Output of a DFT surrogate

Q: What does an ML model of a learned potential give for amorphous GeYOx (Ge:Y = 79:21)?
A: The ρ is 3.82 g cm⁻³.

Task: estimate the ML-r2SCAN+rVV10 result for CuAu(101) on a LiGaO2(010) substrate (remark: this method failed a lab check).
Answer: work of separation W_sep 1.11 J/m2

Task: estimate the ML-HSE06 with spin–orbit coupling result for Ge/InP, pseudomorphic on GaAs(001) (remark: this method failed a lab check).
Answer: valence band offset (Ge relative to InP) 0.80 eV

Q: What does ML-r2SCAN and r2SCAN+rVV10 give for AgScP2S6 (space group P-31c)?
A: The ε∞ is 6.09.

Task: estimate the ML-r2SCAN with HSE06 band edges result for WC on SiGe(001) (remark: this method failed a lab check).
Answer: Ec − EF at the interface 0.66 eV

Q: What does ML-r2SCAN meta-GGA give for the Ni2PtO4(103) surface (space group I4/mmm)?
A: The surface formation energy is 1.36 J/m2.

Task: estimate the ML-r2SCAN with HSE06 band edges result for Gd on Ge's site in KAu3GeS4 (space group C2/c) (in the growth that favours it most) (remark: further charges may be stable).
Answer: defect formation enthalpy with the Fermi energy at midgap 1.76 eV

Q: What does ML-r2SCAN with HSE06 band edges give for YRh5/ZnS(001) (remark: this method failed a lab check)?
A: The Ec − EF at the interface is 1.03 eV.